Surrogate-model predictions

Si (Fd-3m, cubic), N_i diffusion, diamond-cubic, neutral charge state / ML-r²SCAN / migration barrier 1.06 eV
bixbyite In2O3 (Ia-3, cubic), Fe–N defect pair (FeIn–NO) / ML-estimated HSE (remark: shallow levels aren't counted) / transition level above valence band (+2/+1) 1.93 eV
α-Al2O3, Ag–P defect pair (AgAl–PAl) / estimated HSE (remark: shallow levels aren't counted) / transition level above valence band (+2/+1) 0.59 eV
4H-SiC (P63mc), Ag on C's site next to Ti on Si's site / surrogate HSE / binding energy (positive if they attract) (between neutral defects) 1.14 eV
monoclinic ZrO2 (P2_1/c, monoclinic), In–Sr defect pair (InZr–SrZr) / surrogate HSE / binding energy (positive if they attract) (In_Zr(-1) + Sr_Zr(0) → In_Zr–Sr_Zr(-1)) 0.7 eV
monoclinic HfO2, Y–Cr defect pair (Y_Hf–Cr_i) / ML-predicted HSE / binding energy (positive if they attract) (Y_Hf(-1) + Cr_i(+4) → Y_Hf–Cr_i(+3)) 1.18 eV
wurtzite GaN (P6_3mc, hexagonal), complex of the Na interstitial and the vanadium interstitial / surrogate HSE / binding energy (positive if they attract) (Na_i(+1) + vanadium_i(+1) → Na_i–vanadium_i(+2)) -0.13 eV
BN (F-43m, cubic), B–Se defect pair (BN–SeN) / ML-predicted HSE / binding energy (positive if they attract) (B_N(-1) + Se_N(+1) → B_N–Se_N(0)) 1.13 eV